{"formula": "Cu3VS4", "sg": "P-43m", "xc": "ML-DD-r2SCANH with spin-orbit coupling", "smallest vertical gap relative to the band gap Eg, both from DD-r2SCANH [eV]": 0.388}
{"formula": "RbNb3O8", "sg": "P2_1/m", "xc": "ML-DD-r2SCANH with spin-orbit coupling", "smallest vertical gap relative to the band gap Eg, both from DD-r2SCANH [eV]": 0.054}
{"formula": "NiSi2InSe4", "sg": "I-42m", "xc": "ML-DD-r2SCANH with spin-orbit coupling", "smallest vertical gap relative to the band gap Eg, both from DD-r2SCANH [eV]": 0.175}
{"formula": "Ca3La2Ge3O12", "sg": "Ia-3d", "xc": "ML-DD-r2SCANH with spin-orbit coupling", "smallest vertical gap relative to the band gap Eg, both from DD-r2SCANH [eV]": 0.000}
{"formula": "HfZr3Se2S6", "sg": "P-3m1", "xc": "ML-DD-r2SCANH with spin-orbit coupling", "smallest vertical gap relative to the band gap Eg, both from DD-r2SCANH [eV]": 0.446}
{"formula": "Rb3TiOF5", "sg": "I4mm", "xc": "ML-DD-r2SCANH with spin-orbit coupling", "smallest vertical gap relative to the band gap Eg, both from DD-r2SCANH [eV]": 0.022}
{"formula": "KSc(SO4)2", "sg": "P-3m1", "xc": "ML-DD-r2SCANH with spin-orbit coupling", "smallest vertical gap relative to the band gap Eg, both from DD-r2SCANH [eV]": 0.019}
{"formula": "NaYS2", "sg": "R-3m", "xc": "ML-DD-r2SCANH", "smallest vertical gap relative to the band gap Eg, both from DD-r2SCANH [eV]": 1.012}
{"formula": "K3CaMg2H9", "sg": "P-3m1", "xc": "ML-DD-r2SCANH with spin-orbit coupling", "smallest vertical gap relative to the band gap Eg, both from DD-r2SCANH [eV]": 0.367}
{"formula": "NaBa2Sr2SiS4", "sg": "I-4", "xc": "ML-DD-r2SCANH with spin-orbit coupling", "smallest vertical gap relative to the band gap Eg, both from DD-r2SCANH [eV]": 0.059}
{"formula": "Ni3Ti2O7", "sg": "Ibam", "xc": "ML-DD-r2SCANH", "smallest vertical gap relative to the band gap Eg, both from DD-r2SCANH [eV]": 0.033}
{"formula": "BiSeBr", "sg": "Pmmn", "xc": "ML-DD-r2SCANH with spin-orbit coupling", "smallest vertical gap relative to the band gap Eg, both from DD-r2SCANH [eV]": 0.028}
{"formula": "CaIn2Ag4SnSe3S5", "sg": "Cc", "xc": "ML-DD-r2SCANH with spin-orbit coupling", "smallest vertical gap relative to the band gap Eg, both from DD-r2SCANH [eV]": 0.000}
{"formula": "B3GaO6", "sg": "Ia-3", "xc": "ML-DD-r2SCANH with spin-orbit coupling", "smallest vertical gap relative to the band gap Eg, both from DD-r2SCANH [eV]": 0.059}
{"formula": "LaY3TaAuO10", "sg": "P-3m1", "xc": "ML-DD-r2SCANH with spin-orbit coupling", "smallest vertical gap relative to the band gap Eg, both from DD-r2SCANH [eV]": 0.053}
{"formula": "Sr5Ca3ZnAs6O24", "sg": "R3m", "xc": "ML-DD-r2SCANH with spin-orbit coupling", "smallest vertical gap relative to the band gap Eg, both from DD-r2SCANH [eV]": 0.002}
{"formula": "BeGa2Se4", "sg": "I-4", "xc": "ML-DD-r2SCANH with spin-orbit coupling", "smallest vertical gap relative to the band gap Eg, both from DD-r2SCANH [eV]": 0.000}
{"formula": "BaAgAlSi2S7", "sg": "P3_1", "xc": "ML-DD-r2SCANH with spin-orbit coupling", "smallest vertical gap relative to the band gap Eg, both from DD-r2SCANH [eV]": 0.124}
{"formula": "Ca2B6O11", "sg": "Pnnm", "xc": "ML-DD-r2SCANH", "smallest vertical gap relative to the band gap Eg, both from DD-r2SCANH [eV]": 0.067}
{"formula": "Hg10(O2)(RbO4)6", "sg": "P1", "xc": "ML-DD-r2SCANH", "smallest vertical gap relative to the band gap Eg, both from DD-r2SCANH [eV]": 0.043}
{"formula": "HoSb3O9", "sg": "C2/c", "xc": "ML-DD-r2SCANH with spin-orbit coupling", "remark": "4f levels left out", "smallest vertical gap relative to the band gap Eg, both from DD-r2SCANH [eV]": 0.014}
{"formula": "GeSi2", "sg": "P4_2/ncm", "xc": "ML-DD-r2SCANH", "smallest vertical gap relative to the band gap Eg, both from DD-r2SCANH [eV]": 0.187}
{"formula": "CdZn2Te3", "sg": "Cmc2_1", "xc": "ML-DD-r2SCANH with spin-orbit coupling", "smallest vertical gap relative to the band gap Eg, both from DD-r2SCANH [eV]": 0.000}
{"formula": "K2ZnGeSe4", "sg": "I-42m", "xc": "ML-DD-r2SCANH with spin-orbit coupling", "smallest vertical gap relative to the band gap Eg, both from DD-r2SCANH [eV]": 0.182}
{"formula": "Li4SiS4", "sg": "Cc", "xc": "ML-DD-r2SCANH with spin-orbit coupling", "smallest vertical gap relative to the band gap Eg, both from DD-r2SCANH [eV]": 0.025}
{"formula": "Ca2Al6O11", "sg": "Pnnm", "xc": "ML-DD-r2SCANH", "smallest vertical gap relative to the band gap Eg, both from DD-r2SCANH [eV]": 0.003}
{"formula": "C13H8AuN3S2", "sg": "C2", "xc": "ML-DD-r2SCANH with spin-orbit coupling", "smallest vertical gap relative to the band gap Eg, both from DD-r2SCANH [eV]": 0.070}
{"formula": "Mg2SnS3", "sg": "Fdd2", "xc": "ML-DD-r2SCANH with spin-orbit coupling", "smallest vertical gap relative to the band gap Eg, both from DD-r2SCANH [eV]": 0.040}
{"formula": "La2TiO5", "sg": "Pnma", "xc": "ML-DD-r2SCANH with spin-orbit coupling", "smallest vertical gap relative to the band gap Eg, both from DD-r2SCANH [eV]": 0.037}
{"formula": "Cs2Pt(BrO3)6", "sg": "R-3", "xc": "ML-DD-r2SCANH with spin-orbit coupling", "smallest vertical gap relative to the band gap Eg, both from DD-r2SCANH [eV]": 0.013}
{"formula": "Sn10Zr5TiO32", "sg": "P2", "xc": "ML-DD-r2SCANH with spin-orbit coupling", "smallest vertical gap relative to the band gap Eg, both from DD-r2SCANH [eV]": 0.020}
{"formula": "Y2Bi2O7", "sg": "P2_1", "xc": "ML-DD-r2SCANH with spin-orbit coupling", "smallest vertical gap relative to the band gap Eg, both from DD-r2SCANH [eV]": 0.042}